Ba2 Nb1 O6 Sc1 (space group Fm$\bar{3}$m), O vacancy by ML-HSE (remark: further charges may be stable) => transition level above valence band (+1/0) 4.0 eV
Ac2MgSiO6 (space group C2/m), (10-1) surface by ML-r²SCAN => ionization potential 5.7 eV
Ge$_{26}$Si$_{31}$Se$_{43}$ glass by ML-r²SCAN+rVV10 (remark: a learned potential made the glass) => Young's modulus 38 GPa
In0.9375Ga0.0625As/AlAs0.75Sb0.25 on In0.3125Ga0.6875As(001) by ML-HSE06 with spin–orbit coupling (remark: this method failed a lab check) => hole barrier from the first layer into the second 0.4 eV
CsNbBr$_6$ (cesium hexabromoniobate(V)) (space group C2/c) by ML-r²SCAN+rVV10 => mean electron effective mass 2.4 electron masses
full-Heusler Ba$_2$AuSb by ML-r²SCAN and r²SCAN+rVV10 => static dielectric constant 27
Cu2 S4 Si1 Sn1 (space group P3$_1$21) by ML-r²SCANh (remark: without LO-TO splitting) => highest zone-center phonon frequency 529 cm⁻¹
ZnPt4Se5 (space group I-4m2), temperature: 300 by ML-r²SCAN => mean lattice thermal conductivity with one isotope of each element at 300 K by the Boltzmann equation in r2SCAN 20 W/(m K)
(041)-oriented Al6 Ca3 N8 surface (space group Pbam), from the bulk band edges by ML-r²SCAN => ionization potential 4.0 eV
59.2ZnO·23.2In$_2$O$_3$·17.6Ga$_2$O$_3$ glass by ML-r²SCAN+rVV10 (remark: a learned potential made the glass) => Young's modulus 101 GPa
KNbO$_3$/PbZrO$_3$ heterojunction, (001) orientation, at the in-plane lattice constant of NdScO$_3$ by an ML model of a dielectric-dependent hybrid with spin–orbit coupling (remark: this method failed a lab check) => electron barrier from the first layer into the second 1.2 eV
47.5Al$_2$O$_3$·19.2Ta$_2$O$_5$·33.3SiO$_2$ glass by ML-r²SCAN (remark: a learned potential made the glass) => predicted gap with tail states 3.9 eV